Surrogate-model predictions

* Rh₂S₃ (010) on CsBr (110): ML-estimated r2SCAN+rVV10 work of separation 0.4 J/m²